Estimates from a network trained on simulations for possibly hypothetical materials (not first-principles results).

CoAl(110) on a BaF2(111) substrate / ML-r²SCAN+rVV10 (remark: this method failed a lab check) / ideal work of separation (W_sep): 0.53 J m-2
Na(110) on a β-gallia-type Ga2O3(010) substrate / ML-r²SCAN+rVV10 (remark: this method failed a lab check) / ideal work of separation (W_sep): 1.56 J m-2